According to ML-r2SCAN shifted to the HSE06 gap, Na₃In₂Se₄ (#62) has a refractive index at 589 nm (along c) of 2.63.
At the ML-r2SCAN shifted to the HSE06 gap level, K₄Ta₂Cu₂PdS₇ (#70) shows a refractive index at 589 nm (along c) of 2.57.
According to ML-r2SCAN+rVV10 shifted to the HSE06 gap, Rb₂SrPaTe₄ (#10) has a refractive index at 589 nm (along c) of 2.36.
According to ML-r2SCAN shifted to the HSE06 gap, CaSn₂O₅ (#63) has a refractive index at 589 nm (along c) of 1.87.
According to ML-r2SCAN+U shifted to the HSE06 gap, NaMnNbCN₃O₃ (#2) has a refractive index at 589 nm (along c) of 2.21.
At the ML-r2SCAN+U shifted to the HSE06 gap level, K₂UBr₂Cl₄ (#119) shows a refractive index at 589 nm (along c) of 1.70.
At the ML-r2SCAN+rVV10 shifted to the HSE06 gap level, Li2MgGe9Te11 (Cc) shows a refractive index at 589 nm (along c) of 5.55.
At the ML-r2SCAN shifted to the HSE06 gap level, YAlTeO₆ (#163) shows a refractive index at 589 nm (along c) of 1.82.
At the ML-r2SCAN+U shifted to the HSE06 gap level, Ba₂VO(P₂O₇) (#100) shows a refractive index at 589 nm (along c) of 1.74.
At the ML-r2SCAN shifted to the HSE06 gap level, V2Hg2BiBrO6F4 (P2) shows a refractive index at 589 nm (along c) of 2.17.
According to ML-r2SCAN shifted to the HSE06 gap, Na₂TlInF₈ (#1) has a refractive index at 589 nm (along c) of 1.54.
At the ML-r2SCAN shifted to the HSE06 gap level, Fe2Sr3CaMg2Si4O16 (P3m1) shows a refractive index at 589 nm (along c) of 1.78.
According to ML-r2SCAN shifted to the HSE06 gap, CuBiS₂ (#156) has a refractive index at 589 nm (along c) of 4.17.
At the ML-r2SCAN shifted to the HSE06 gap level, SmIn₂O₄I (#123) shows a refractive index at 589 nm (along c) of 2.23.
At the ML-r2SCAN shifted to the HSE06 gap level, BaZrSb₂Se₈ (#164) shows a refractive index at 589 nm (along c) of 3.52.
According to ML-r2SCAN shifted to the HSE06 gap, TlSmMo₂S₈ (#126) has a refractive index at 589 nm (along c) of 3.16.
At the ML-r2SCAN shifted to the HSE06 gap level, CuZrO2 (Pnma) shows a refractive index at 589 nm (along c) of 3.04.
According to ML-r2SCAN+rVV10 shifted to the HSE06 gap, Hg₃O₂(PbO₄) (#152) has a refractive index at 589 nm (along c) of 2.59.
According to ML-r2SCAN+U shifted to the HSE06 gap, MgMnTeO6 (P-31c) has a refractive index at 589 nm (along c) of 2.01.
According to ML-r2SCAN shifted to the HSE06 gap, CaRh₂TeS₆ (#146) has a refractive index at 589 nm (along c) of 4.32.
According to ML-r2SCAN shifted to the HSE06 gap + spin-orbit coupling, MgHfNi2Bi2 (I-42d) has a refractive index at 589 nm (along c) of 4.26.
At the ML-r2SCAN shifted to the HSE06 gap level, C₄O₈N₈Cl₄ (#14) shows a refractive index at 589 nm (along c) of 1.99.
According to ML-r2SCAN shifted to the HSE06 gap, Na2MgB4P4H20 (I41/a) has a refractive index at 589 nm (along c) of 1.71.
At the ML-r2SCAN+rVV10 shifted to the HSE06 gap level, BeSbAs (P41212) shows a refractive index at 589 nm (along c) of 4.18.